Approximate values from a learned model for materials that may not exist (not first-principles results):

ML-r²SCAN run on Pt3Cu [Pmm2] finished: Drude plasma energy ħΩ_p = 6.39 eV
ML-r²SCAN run on Ga3Ir4MnCa2 [P-4m2, no. 115] finished: Drude plasma energy ħΩ_p = 2.55 eV
ML-r²SCAN run on Ce4N2Br [Cmcm] finished: Drude plasma energy ħΩ_p = 1.81 eV
ML-r²SCAN run on CaAl2Zn2In2 [Fmmm] finished: Drude plasma energy ħΩ_p = 5.90 eV